Surrogate-model predictions

According to ML-predicted HSE06, Hf_Al–C_i in wurtzite aluminum nitride in P63mc (remark: shallow levels aren't counted) has a (+3/+2) triple donor level below the conduction band of 4.77 eV.